# Learned estimates of DFT results for possibly hypothetical materials (not simulated directly)

[ML-r2SCAN] orthorhombic TlCdFeF6 (space group Imma, No. 74): Eg (r2SCAN, no SOC) = 2.7 eV
[ML-r2SCAN] tetragonal Ba12Sc4Ga2Te6O15 (space group P4/mbm, No. 127): Eg (r2SCAN, no SOC) = 2.0 eV